| Crystal | Space group | Case | Functional | Remark | Result |
|---|---|---|---|---|---|
| MgSn3Se4Te2Cl2(0001) surface | P-3m1, no. 164 | - | ML-r2SCAN+rVV10 | - | γ_surf 0.11 J m-2 |
| Ni2W3O8 | P1, no. 1 | - | ML-r2SCAN+U | - | ΔH_f -1.73 eV/atom |
| SrCd2Sb2 | P-3m1 | - | ML-r2SCAN and r2SCAN+rVV10 | - | electronic dielectric constant 12.7 |
| AgTeF5 | Pnma | (111) surface | ML-r2SCAN+rVV10 | - | IP 6.97 eV |
| Al2Ga4Se9(010) surface | Cccm, no. 66 | - | ML-r2SCAN+rVV10 | - | IP 6.04 eV |
| amorphous Se41S59 (at.%) | - | - | ML-HSE06 | a learned potential made the glass | estimated E_g (without band tails) 2.78 eV |
| PtSb/H-terminated diamond (111) Schottky junction | - | - | ML-r2SCAN with HSE06 band edges | this method failed a lab check | electron barrier height 4.87 eV |
| ordered BeSn0.5Ge0.5P2 | Pmn21, no. 31 | - | ML-r2SCAN | - | direction-averaged coefficient of linear thermal expansion (CLTE) at 300 K 5.7 10⁻⁶/K |
| Ca2Ge2O5 | Ima2, no. 46 | Vac_Ca migration, ion charge: 2, path: the easiest | ML-r2SCAN on a learned potential's paths | - | migration barrier 1.60 eV |
| SrRh2(As2O7)2(001) surface | P-1, no. 2 | from the bulk band edges | ML-HSE06 | - | IP 6.36 eV |
| LaAuAl5 | P4/mmm, no. 123 | - | ML-r2SCAN | - | ΔH_f -0.35 eV/atom |
| CdSb2Br2(01-18) surface | R-3m, no. 166 | - | an ML model of the study of adsorption in HSE06 (starting from r2SCAN+rVV10's structures) | - | HSE06 ΔE_ads(H) 0.48 eV |